# Properties predicted by machine learning for real and hypothetical materials (not first-principles results)

compound  method  remark  Schottky barrier to the conduction band [eV]
BaZnOS (010) covered by Dy (10-10)  ML-r²SCAN+rVV10 with HSE06 band edges  this method failed a lab check; 4f levels left out  0.31